Surrogate-model predictions

With estimated r²SCAN+rVV10, we obtain for the Ti$_{3}$Al (20-21)/Gd$_{2}$BiO$_{2}$ (001) interface an interfacial work of separation of 2.93 J/m².